Estimated by a model fitted to DFT

TmAu(100)/Y2C3(110) / estimated r2SCAN+rVV10 / work of separation: 2.64 J/m^2
LaInO3(100)/LiF(100) / estimated r2SCAN+rVV10 / work of separation: 0.59 J/m^2
Ti2O(01-11)/Cr3C2(100) / estimated r2SCAN+rVV10 / work of separation: 4.34 J/m^2
TlF(100)/In6S7(001) / estimated r2SCAN+rVV10 / work of separation: 0.23 J/m^2